Estimates for ideal, clean interfaces

{"formula": "Sr(001)/S-terminated Ti2SC(0001) interface", "xc": "ML-r2SCAN+rVV10", "remark": "this method has passed no lab check, and failed one on pairs that react", "interface separation energy [J m⁻²]": 2.29}
{"formula": "P6222 NbGe2(10-10) on Fd-3m ZnGa2O4(110)", "xc": "ML-r2SCAN+rVV10", "remark": "this method failed a lab check: work of separation", "work of separation per unit area [J m⁻²]": 1.71}
{"formula": "K2NiF4-type Ba2ZrS4(001)/SiO2(110) (I-42d)", "xc": "ML-r2SCAN+rVV10", "work of separation per unit area [J m⁻²]": 1.83}
{"formula": "tetragonal Sn(110)/t-ZrO2(101)", "xc": "ML-r2SCAN+rVV10", "remark": "this method failed a lab check: work of separation", "work of separation per unit area [J m⁻²]": 0.55}
{"formula": "Pm-3m HfRu(100) on Fd-3m TiW(100) [bcc (100)]", "xc": "ML-r2SCAN+rVV10", "work of separation per unit area [J m⁻²]": 7.01}
{"formula": "cubic YP(100)/cubic Rb2Se(111)", "xc": "ML-r2SCAN+rVV10", "remark": "this method failed a lab check: work of separation", "work of separation per unit area [J m⁻²]": 0.24}
{"formula": "tetragonal BaS3(100)/cubic InP(111)A", "xc": "ML-r2SCAN+rVV10", "work of separation per unit area [J m⁻²]": 1.18}
{"formula": "hexagonal Zr5Al3C(10-10)/cubic PbTe(110)", "xc": "ML-r2SCAN+rVV10", "remark": "this method failed a lab check: work of separation", "work of separation per unit area [J m⁻²]": 1.45}
{"formula": "hexagonal WC(10-10)/orthorhombic CaAg(001)", "xc": "ML-r2SCAN+rVV10", "work of separation per unit area [J m⁻²]": 2.46}
{"formula": "Im-3m Mo(110) on I4/mmm MoSi2(001)", "xc": "ML-r2SCAN+rVV10", "work of separation per unit area [J m⁻²]": 4.63}
{"formula": "hexagonal Sr(0001)/hexagonal BaAgSb(0001)", "xc": "ML-r2SCAN+rVV10", "remark": "this method failed a lab check: work of separation", "work of separation per unit area [J m⁻²]": 0.8}
{"formula": "tetragonal Mo5Ge3(101)/hexagonal Mg(0001)", "xc": "ML-r2SCAN+rVV10", "work of separation per unit area [J m⁻²]": 2.19}
{"formula": "P63/mmc Sr(10-11) on P-6m2 WC(10-10)", "xc": "ML-r2SCAN+rVV10", "work of separation per unit area [J m⁻²]": 2.63}
{"formula": "rhombohedral KYS2(10-14)/cubic PbS(100)", "xc": "ML-r2SCAN+rVV10", "work of separation per unit area [J m⁻²]": 0.91}
{"formula": "Pt(111)/Pd2Si(11−21) interface", "xc": "ML-r2SCAN+rVV10", "remark": "this method has passed no lab check, and failed one on pairs that react", "interface separation energy [J m⁻²]": 3.86}
{"formula": "hcp Er(10-11)/trigonal MgO2H2(0001)", "xc": "ML-r2SCAN+rVV10", "remark": "this method failed a lab check: work of separation", "work of separation per unit area [J m⁻²]": 0.83}